Calculated results with some random noise added

When a complex of Zn on the Al sublattice and the N_O substitutional defect at nearest-neighbour separation in alpha-Al2O3 (R-3c) is calculated with approximate HSE06 (remark: N_O–Zn_Al(+4) may not be converged; the host may rearrange around N_O–Zn_Al(+3)), the thermodynamic +4/+3 level above the valence band is 0.48 eV. When the +3 state of F substituting O and migrating via a O vacancy in HfO2 (monoclinic) is calculated with approximate r2SCAN (remark: The guest and the vacancy have formal charges of one sign, so they may repel, and be kept together only by the definition), the kinetic barrier to long-range diffusion (within the (1 0 0) plane) is 1.93 eV. We ran approximate HSE06 on the C-on-O substitution and the N-on-O substitution on neighbouring sites in beta-Ga2O3 (C2/m) and found that its binding energy in the neutral charge state is 2.18 eV. We ran approximate HSE06 on the Mg_Si substitutional defect with one Mg atom in place of a host Si atom as its nearest neighbour in 4H-SiC (remark: Mg_Si–Mg_Si can rearrange into a lower defect) and found that its binding energy (positive if they attract) (Mg_Si(-1) + Mg_Si(-1) → Mg_Si–Mg_Si(-2)) is -0.24 eV.